Output of a DFT surrogate for possibly hypothetical materials

crystal, symmetry, system, method, remark, result
AgDyS2, R-3m, -, ML-DD-r2SCANH, 4f levels left out, "bandgap difference (lowest direct − fundamental, DD-r2SCANH) 0.781 eV"
K3RbPu2MgSb6Te, P21/c, -, ML-r2SCAN+rVV10, -, estimated Eg (with SOC) 0.21 eV
C14H15ZnNO2, P2_1, -, ML-r2SCAN+rVV10, -, mean atomic volume 9.10 Å^3/atom
Sc4Te4S5, P-1, -, ML-r2SCAN+rVV10, -, elastic stiffness constant C44 20.9 GPa
Al2Pd4AuGe, P4/mmm, -, ML-r2SCAN, -, elastic stiffness constant C66 32.0 GPa
LiBaLuS3, P4/mmm, -, ML-r2SCAN + spin-orbit coupling, -, valence-band spin splitting Δv 0.00 meV
ScNaO2, R-3m, -, ML-r2SCAN, -, polaron binding energy Ep (holes) 300 meV
Fe10VNb3N14, R3, -, ML-r2SCAN, -, largest local moment 3.06 Bohr magnetons
V16PSe15, Cm, -, ML-r2SCAN+U, -, largest local moment 2.43 Bohr magnetons
ZnSiP2, I-42d, -, ML-r2SCAN+rVV10, -, hole effective mass in the ab plane 0.46 m0
MgCaBa, I4mm, -, ML-r2SCAN, -, largest principal plasma frequency 3.28 eV
Pt2Zr, I4/mmm, -, ML-r2SCAN, -, phonon free energy Fph(1000 K) -470 meV atom⁻¹
AlInO2, Pna2_1, -, ML-HSE06, -, estimated Eg (with SOC) 1.71 eV
LiLaBaSe3, Cmcm, -, ML-r2SCAN+rVV10 and r2SCAN, -, total IR intensity 1599 km/mol
Sr2Mo3O8, P63mc, -, ML-r2SCAN+rVV10, -, elastic modulus 80 GPa
LaCuAs2, P4/nmm, -, ML-r2SCAN+rVV10, -, ρ·λ 20.9 ×10⁻¹⁶ Ω m²
RhSr2Ge, Amm2, -, ML-r2SCAN+rVV10, -, smallest principal value of unscreened ħω_p 1.42 eV
TcTiTb2O7, Fd-3m, -, ML-r2SCAN, -, DOS effective mass m*_DOS (holes) 3.30 m0
BaCeCsCl6, P312, -, ML-r2SCAN+U+rVV10 shifted to the HSE06 gap, -, refractive-index anisotropy at 589 nm 0.0160
Sr7Cl2F12, P-6, at 300 K, ML-r2SCAN, -, heat capacity at constant volume (Cv) 2.32 MJ/(m³ K)
LaAuCu3, I4mm, -, ML-r2SCAN, -, ρ × λ (best axis) 12.1 ×10⁻¹⁶ Ω m²
LaBiFe2O6, Pmc21, -, ML-r2SCAN+U, -, energy of formation including the spin-orbit interaction -2.14 eV per atom
C8H16As2O6Sc, P2_1/c, -, ML-r2SCAN + spin-orbit coupling, -, conduction-band spin-splitting coefficient α 0.0000 eV Å
Ba6V3Bi3IrO24, Pmc21, -, ML-r2SCAN, -, rate of change of the band gap with pressure -6 meV/GPa